| compound | functional | remark | density [g/cm³] |
|---|---|---|---|
| 48.4SiO₂–24.2Ta₂O₅–27.3HfO₂ glass (mol%) | ML-r²SCAN+rVV10 | a learned potential made the glass | 5.7 |
| Si₃₄Sb₆Sn₆Te₅₄ glass | ML-r²SCAN+rVV10 | a learned potential made the glass | 4.6 |
| 89Sc₂O₃-11B₂O₃ glass (mol%) | ML-r²SCAN+rVV10 | a learned potential made the glass | 3.7 |
| 41.2Ta₂O₅–29TiO₂–11.5Lu₂O₃–18.3TeO₂ glass (mol%) | ML-r²SCAN+rVV10 | a learned potential made the glass | 7.0 |
| 29.9Al₂O₃–46.8HfO₂–23.4SiO₂ glass (mol%) | ML-r²SCAN+rVV10 | a learned potential made the glass | 5.6 |
| amorphous B64Si18Ca18 oxide | ML-r²SCAN+rVV10 | a learned potential made the glass | 2.3 |
| amorphous Ti31Te44Se25 | ML-r²SCAN+rVV10 | a learned potential made the glass | 5.0 |
| Ge₂₀Te₄₃S₃₇ glass | ML-r²SCAN+rVV10 | a learned potential made the glass | 4.3 |